Machine-learning estimates, not calculations

Within estimated HSE06, the Fe-Nb pair (Fe$_{\mathrm{i}}$–Nb$_{\mathrm{Hf}}$) in monoclinic HfO$_{2}$ in P2$_{1}$/c, no. 14 is found to have a complex binding energy for Nb$_{\mathrm{Hf}}^{+}$ + Fe$_{\mathrm{i}}^{+}$ → (Nb$_{\mathrm{Hf}}$-Fe$_{\mathrm{i}}$)$^{2+}$ (positive means attraction) of -0.13 eV.
Va$_{\mathrm{C}}$-mediated N$_{\mathrm{C}}$ diffusion in 4H-SiC in P6$_{3}$mc, no. 186 (q=+3) was studied in surrogate HSE06, where its migration barrier equals 4.46 eV.